Output of a DFT surrogate for real and hypothetical materials

* TiTaFeNi (P4mm): ML-r2SCAN formation energy E$_{f}$ calculated with spin–orbit coupling (SOC) -0.17 eV atom⁻¹
* TiGa$_{2}$GeC (Cmcm): ML-r2SCAN lateral contraction ratio ν 0.265
* Si8H8F4Br2N2 (P-1): ML-r²SCAN+rVV10 shifted to the HSE06 gap Abbe value 18.1
* Fm-3m BaO(100) on P-6m2 InSe(0001): ML-r²SCAN+rVV10 with HSE06 band edges conduction band step from InSe to BaO 2.76 eV